Properties predicted by machine learning (not first-principles results)

When Zn0.25Cd0.75Se/MgSe0.25Te0.75 on Zn0.25Cd0.75Se(001) is calculated with ML-HSE06 + SOC (remark: this method failed a lab check), the valence-band offset (Zn0.25Cd0.75Se minus MgSe0.25Te0.75) is -0.3 eV.
We ran ML-HSE06 + SOC on the InAsP (81.25% P)/In0.75Al0.25As0.9375P0.0625 heterojunction, (001) orientation, at the in-plane lattice constant of InAs0.625P0.375 (remark: this method failed a lab check) and found that its valence-band offset (InAs0.1875P0.8125 minus In0.75Al0.25As0.9375P0.0625) is -0.1 eV.
We ran ML-HSE06 + SOC on In0.25Ga0.75As0.1875P0.8125/In0.5625Al0.4375As on Al0.8125Ga0.1875Sb(001) (remark: this method failed a lab check) and found that its valence-band offset (In0.25Ga0.75As0.1875P0.8125 minus In0.5625Al0.4375As) is 0.2 eV.
We ran ML-HSE06 + SOC on GaSb/In0.375Al0.625As0.5Sb0.5 on InP(001) (remark: this method failed a lab check) and found that its valence-band offset (GaSb minus In0.375Al0.625As0.5Sb0.5) is 0.6 eV.
When the HgCdS (31.25% Hg)/In0.4375Al0.5625As0.625P0.375 heterojunction, (001) orientation, at the in-plane lattice constant of InP is calculated with ML-HSE06 + SOC (remark: this method failed a lab check), the valence-band offset (Hg0.3125Cd0.6875S minus In0.4375Al0.5625As0.625P0.375) is -0.7 eV.
We ran ML-HSE06 + SOC on the CdSe/Al0.75Ga0.25As0.25Sb0.75 heterojunction, (001) orientation, at the in-plane lattice constant of ZnTe (remark: this method failed a lab check) and found that its valence-band offset (CdSe minus Al0.75Ga0.25As0.25Sb0.75) is -1.1 eV.
When the InAlAs (68.75% In)/In0.5Al0.0625Ga0.4375P heterojunction, (001) orientation, at the in-plane lattice constant of GaAs is calculated with ML-HSE06 + SOC (remark: this method failed a lab check), the valence-band offset (In0.6875Al0.3125As minus In0.5Al0.0625Ga0.4375P) is 0.6 eV.
We ran ML-HSE06 + SOC on the GaSb/InAlAs (31.25% In) heterojunction, (001) orientation, at the in-plane lattice constant of InAs (remark: this method failed a lab check) and found that its valence-band offset (GaSb minus In0.3125Al0.6875As) is 0.8 eV.
When the ZnO/InGaN (25% In) heterojunction, (0001) orientation, at the in-plane lattice constant of GaN is calculated with ML-HSE06 + SOC (remark: this method failed a lab check), the valence-band offset (ZnO minus In0.25Ga0.75N) is -0.2 eV.
We ran ML-HSE06 + SOC on the ZnSTe (68.75% Te)/In0.1875Al0.8125P0.875Sb0.125 heterojunction, (001) orientation, at the in-plane lattice constant of GaAs (remark: this method failed a lab check) and found that its valence-band offset (ZnS0.3125Te0.6875 minus In0.1875Al0.8125P0.875Sb0.125) is 0.4 eV.
We ran ML-HSE06 + SOC on the GaP/In0.5Al0.5As0.75P0.25 heterojunction, (001) orientation, at the in-plane lattice constant of AlP (remark: this method failed a lab check) and found that its valence-band offset (GaP minus In0.5Al0.5As0.75P0.25) is -0.4 eV.
We ran ML-HSE06 + SOC on the HgMgTe (68.75% Hg)/CdTe heterojunction, (001) orientation, at the in-plane lattice constant of CdSe0.25Te0.75 (remark: this method failed a lab check) and found that its valence-band offset (Hg0.6875Mg0.3125Te minus CdTe) is 0.2 eV.
When the GaSb/InAlSb (12.5% In) heterojunction, (001) orientation, at the in-plane lattice constant of ZnSe0.25Te0.75 is calculated with ML-HSE06 + SOC (remark: this method failed a lab check), the valence-band offset (GaSb minus In0.125Al0.875Sb) is 0.3 eV.
We ran ML-HSE06 + SOC on the Zn0.375Cd0.625S0.0625Se0.9375/Al0.25Ga0.75As0.5Sb0.5 heterojunction, (001) orientation, at the in-plane lattice constant of AlAs0.125P0.875 (remark: this method failed a lab check) and found that its valence-band offset (Zn0.375Cd0.625S0.0625Se0.9375 minus Al0.25Ga0.75As0.5Sb0.5) is -1.3 eV.
When the ZnS0.625Se0.125Te0.25/GaAs0.375P0.3125Sb0.3125 heterojunction, (001) orientation, at the in-plane lattice constant of GaAs is calculated with ML-HSE06 + SOC (remark: this method failed a lab check), the valence-band offset (ZnS0.625Se0.125Te0.25 minus GaAs0.375P0.3125Sb0.3125) is -1.0 eV.
We ran ML-HSE06 + SOC on the ZnCdSe (56.25% Zn)/InAsP (75% P) heterojunction, (001) orientation, at the in-plane lattice constant of Zn0.625Cd0.375Se (remark: this method failed a lab check) and found that its valence-band offset (Zn0.5625Cd0.4375Se minus InAs0.25P0.75) is -0.6 eV.
We ran ML-HSE06 + SOC on the In0.375Al0.625As0.375P0.625/AlAsP (50% P) heterojunction, (110) orientation, at the in-plane lattice constant of GaP (remark: this method failed a lab check) and found that its valence-band offset (In0.375Al0.625As0.375P0.625 minus AlAs0.5P0.5) is 0.3 eV.
When the Si0.8125Ge0.125Sn0.0625/Si heterojunction, (001) orientation, at the in-plane lattice constant of Si0.6875Ge0.3125 is calculated with ML-HSE06 + SOC (remark: this method failed a lab check), the valence-band offset (Si0.8125Ge0.125Sn0.0625 minus Si) is 0.2 eV.
When the InP/In0.625Al0.375As0.875Sb0.125 heterojunction, (001) orientation, at the in-plane lattice constant of GaSb is calculated with ML-HSE06 + SOC (remark: this method failed a lab check), the valence-band offset (InP minus In0.625Al0.375As0.875Sb0.125) is -0.3 eV.
We ran ML-HSE06 + SOC on the InGaAs (43.75% In)/InGaP (31.25% In) heterojunction, (110) orientation, at the in-plane lattice constant of GaAs (remark: this method failed a lab check) and found that its valence-band offset (In0.4375Ga0.5625As minus In0.3125Ga0.6875P) is 0.6 eV.
We ran ML-HSE06 + SOC on the InGaSb (18.75% In)/Al0.125In0.875As0.1875Sb0.8125 heterojunction, (001) orientation, at the in-plane lattice constant of GaSb (remark: this method failed a lab check) and found that its valence-band offset (In0.1875Ga0.8125Sb minus Al0.125In0.875As0.1875Sb0.8125) is 0.0 eV.
We ran ML-HSE06 + SOC on In0.5Al0.5As0.75Sb0.25/In0.375Al0.1875Ga0.4375Sb on GaSb(001) (remark: this method failed a lab check) and found that its valence-band offset (In0.5Al0.5As0.75Sb0.25 minus In0.375Al0.1875Ga0.4375Sb) is -0.6 eV.
We ran ML-HSE06 + SOC on the SiGe (12.5% Ge)/Ge heterojunction, (001) orientation, at the in-plane lattice constant of InP (remark: this method failed a lab check) and found that its valence-band offset (Si0.875Ge0.125 minus Ge) is -0.4 eV.
When the InGaP (43.75% In)/InGaAs (81.25% In) heterojunction, (001) orientation, at the in-plane lattice constant of GaAs is calculated with ML-HSE06 + SOC (remark: this method failed a lab check), the valence-band offset (In0.4375Ga0.5625P minus In0.8125Ga0.1875As) is -0.7 eV.
We ran ML-HSE06 + SOC on the SiGe (34.375% Ge)/SiGe (3.125% Ge) heterojunction, (110) orientation, at the in-plane lattice constant of Ge (remark: this method failed a lab check) and found that its valence-band offset (Si0.65625Ge0.34375 minus Si0.96875Ge0.03125) is 0.2 eV.
When the AlGaSb (87.5% Al)/In0.3125Ga0.6875As0.1875P0.8125 heterojunction, (001) orientation, at the in-plane lattice constant of InP is calculated with ML-HSE06 + SOC (remark: this method failed a lab check), the valence-band offset (Al0.875Ga0.125Sb minus In0.3125Ga0.6875As0.1875P0.8125) is 0.6 eV.
When the AlGaAs (6.25% Al)/InGaAs (37.5% In) heterojunction, (001) orientation, at the in-plane lattice constant of Hg0.375Zn0.625Se is calculated with ML-HSE06 + SOC (remark: this method failed a lab check), the valence-band offset (Al0.0625Ga0.9375As minus In0.375Ga0.625As) is 0.1 eV.
When the SiGe (93.75% Ge)/SiGe (25% Ge) heterojunction, (001) orientation, at the in-plane lattice constant of Ge is calculated with ML-HSE06 + SOC (remark: this method failed a lab check), the valence-band offset (Si0.0625Ge0.9375 minus Si0.75Ge0.25) is 0.4 eV.
When the Al0.1875Ga0.8125As0.8125P0.1875/InGaP (37.5% In) heterojunction, (001) orientation, at the in-plane lattice constant of GaAs is calculated with ML-HSE06 + SOC (remark: this method failed a lab check), the valence-band offset (Al0.1875Ga0.8125As0.8125P0.1875 minus In0.375Ga0.625P) is 0.3 eV.
We ran ML-HSE06 + SOC on the InGaAs (37.5% In)/In0.5625Ga0.4375As0.0625P0.9375 heterojunction, (001) orientation, at the in-plane lattice constant of AlP0.9375Sb0.0625 (remark: this method failed a lab check) and found that its valence-band offset (In0.375Ga0.625As minus In0.5625Ga0.4375As0.0625P0.9375) is 0.6 eV.
When the GeSn (12.5% Sn)/HgMgS (68.75% Hg) heterojunction, (001) orientation, at the in-plane lattice constant of In0.81Al0.19As is calculated with ML-HSE06 + SOC (remark: this method failed a lab check), the valence-band offset (Ge0.875Sn0.125 minus Hg0.6875Mg0.3125S) is 1.4 eV.
We ran ML-HSE06 + SOC on the InGaP (81.25% In)/In0.3125Al0.5625Ga0.125P heterojunction, (001) orientation, at the in-plane lattice constant of GaAs (remark: this method failed a lab check) and found that its valence-band offset (In0.8125Ga0.1875P minus In0.3125Al0.5625Ga0.125P) is 0.4 eV.